Na<sub>4</sub>Sc<sub>3</sub>PuS<sub>8</sub> (space group R-3m, No. 166), S on the Pu site (S<sub>Pu</sub>) / ML-HSE06 (remark: further charges may be stable) / (+1/0) donor level above the valence band 0.33 eV
bcc calcium metal, dilute Al solute / ML-r2SCAN / solution energy E<sub>sol</sub> (elemental solute reference) 0.03 eV
elemental tin (space group I4<sub>1</sub>/amd, No. 141), dilute Si solute / ML-r2SCAN / solution energy E<sub>sol</sub> (elemental solute reference) 0.95 eV
Ca<sub>8</sub>Pd<sub>3</sub>Ag (space group R-3m, No. 166) / ML-r2SCAN+rVV10 / shear modulus 12.6 GPa
Mg<sub>2</sub>MnGaN<sub>4</sub> (space group Pmn2<sub>1</sub>, No. 31) / ML-r2SCAN / m<sub>e</sub>* 1.74 m_0
BiGeTe2 (space group R-3m) / ML-r2SCAN / electron-phonon resistivity at 300 K 33.7 micro-ohm cm
Y5Ni2Au (space group I4/mcm) / ML-r2SCAN, quasi-harmonic to first order / r²SCAN orientation-averaged coefficient of linear thermal expansion at 300 K 13.6 ppm/°C
ordered Zn<sub>0.5</sub>Cd<sub>0.5</sub>Se<sub>0.5</sub>Te<sub>0.5</sub> (space group Cc, No. 9) / ML-G0W0 with spin-orbit coupling / estimated energy band gap 1.79 eV